Estimates for ideal, clean interfaces

ScAs(100) on Ba$_{3}$V$_{2}$O$_{8}$(01-12) by surrogate r2SCAN+rVV10 (remark: this method failed a lab check: work of separation) -> work of separation W$_{sep}$ 0.85 J m-2
Pnma ZrPtGe(001) on P-3m1 Nd2O2Se(0001) by surrogate r2SCAN+rVV10 (remark: this method failed a lab check: work of separation) -> work of separation W$_{sep}$ 1.73 J m-2
AgMg(110) on B-terminated TiB$_{2}$(0001) by surrogate r2SCAN+rVV10 (remark: this method has passed no lab check, and failed one on pairs that react) -> work of separation W$_{sep}$ 3.14 J m-2
Ta(110) on CaCO$_{3}$(10−14) by surrogate r2SCAN+rVV10 (remark: this method failed a lab check: a work of adhesion's change between two substrates) -> work of separation W$_{sep}$ 1 J m-2
Ni$_{3}$Se$_{2}$(01-12) on YSb(100) by surrogate r2SCAN+rVV10 -> work of separation W$_{sep}$ 0.58 J m-2
Hf$_{2}$S(0001) on hexagonal Co(0001) by surrogate r2SCAN+rVV10 -> work of separation W$_{sep}$ 4.49 J m-2
Pm-3m Cu3Au(100) on Pm-3m KMgH3(100) by surrogate r2SCAN+rVV10 (remark: this method failed a lab check: work of separation) -> work of separation W$_{sep}$ 0.69 J m-2
Ti$_{5}$Se$_{4}$(110) on Na$_{2}$PtO$_{2}$(001) by surrogate r2SCAN+rVV10 (remark: this method failed a lab check: work of separation) -> work of separation W$_{sep}$ 0.57 J m-2